Estimates, from a fitted model

# ML-estimated room-temperature thermal conductivity [W/(m K)]; ML-estimated formation enthalpy [eV/at.]; ML-estimated bulk modulus B [GPa]; ML-estimated Debye temperature θ_D [K]; ML-estimated melting point [kelvins]
MgSr2Sb2 is 1.15 -1.0 34.7 226 1402
ZnK9GeSb2As3 is 0.68 -0.55 19.6 192 950
Cu3NbSe0.35S3.65 is 3.06 -0.70 44.4 289 1388
Tl3NbCs3AsSe8 is 0.311 -0.80 17.0 125 875
SnBeAs2 is 11.1 -0.19 70 347 1218
Ca3As2 is 2.84 -1.3 44.5 296 1797
Mg2Ge0.3Si0.7 is 3.99 -0.28 54 538 1347
KY0.46Lu0.54F4 [I4_1/a, #88] is 2.73 -4.0 56 318 1211
chalcopyrite MgGeP2 is 21.3 -0.41 71 397 1321
Mn4P2Ir is 4.76 -0.52 131 388 1505
BiKTe2 is 0.78 -0.61 28.4 166 1030
GaNd3 is 7.7 -0.38 44.0 175 1235
Sm7Se6Cl9 is 1.21 -2.4 60 238 1410
As2CuNa is 2.34 -0.26 39.1 235 843
CuCo0.41Cr1.59S4 [Fd-3m, #227] is 2.46 -0.74 96 354 1394
Sn2BiNaO6 is 2.44 -1.8 147 445 1567
LuYCs2F8 is 1.60 -4.0 46.1 247 1253
SnAg2BaTe4 is 0.480 -0.64 27.7 142 1045
CeAgS2 is 1.06 -1.6 66 240 1695
Br3I is 0.76 -0.16 8.6 111 340
I2O7 is 5.6 -0.14 28.2 275 465
Ag3P is 26.3 0.03 81 203 953
Be3As2 is 16.2 -0.28 83 495 1766